Provenance: each value below was estimated by a machine-learned model emulating the named method, and none was calculated or measured. Some random noise has been added.

The surrogate r2SCAN functional places the interfacial segregation energy (energy at the preferred interface site, taking the semiconductor interior as zero) for the Ta2B (relaxed from COD 1511330)/Si(001) heterointerface hosting Be occupying one Si site (remark: an idealized interface) at -2.39 eV.
Applied to an interstitial Au atom trapped by a monovacancy with four Al substituted in its first shell in Si, surrogate HSE06 gives the interstitial trapping energy (energy before capture minus energy after, neutral charge states throughout) as 4.1 eV.
Q: What is the surrogate HSE06 association energy (energy released on pairing, with all species neutral) for the Mg_In substitutional defect directly beside interstitial Pd in In0.5Ga0.5As, with In and Ga in alternate (001) planes (the real alloy is mostly random)? A: about 0.9 eV.
Next is Os(0001)/rutile-type GeO2(110) with H impurities at 9.8e14 cm⁻² between film and substrate (remark: not checked against measurements), where surrogate r2SCAN puts the interfacial work of separation (both surfaces relaxed, impurity retained by the one that binds it more strongly) at 0.04 J/m².
The surrogate HSE06 prediction for the interstitial-to-cluster binding energy of a complex of one vacancy and four Mg on adjoining lattice sites in Si (Fd-3m) with an interstitial Au atom attached (remark: all defects neutral) is 4.0 eV.
Q: What is the surrogate HSE06 interstitial detachment energy (cost of moving the added interstitial far from the cluster, all species neutral) for the defect in silicon made by adding one N atom in an interstitial position to a monovacancy with three As substituted in its first shell? A: 1.4 eV.
